Estimates, from a fitted model

For each compound: ML-estimated enthalpy of formation from the elements [eV/atom]; ML-estimated volume per atom [Å³ per atom]; ML-estimated characteristic Debye temperature [K]
SrSiF₆ (R3̄m): -3.82 11.87 377
I₃N: 0.35 36.8 102
Al₅P₂: -0.32 18.75 487
Ce₃Sn₁₁: -0.52 26.5 204
NiO₂: -0.77 9.76 472
NaGeNO: -1.25 13.18 481
InH4N5: 0.13 10.74 303
Hf₂Sm₂O₇: -3.84 13.51 459
Hf₀.₉Li₀.₁Te₅ (Cmcm): -0.45 32.8 135
Cr₁.₉₀₀₈Al₀.₀₇₉₂Se₃: -0.71 19.80 279
CuH₄SeO₆: -0.94 10.10 337
Sr₃Ga₂O₆: -2.77 13.99 411
Gd₄O₇: -3.66 14.75 373
Li0.75Co0.3Mg0.7O2: -2.16 9.10 628
F₆SnTi: -3.07 14.13 275
Al₁.₉₄Ga₀.₀₆NTi₆: -0.69 15.19 497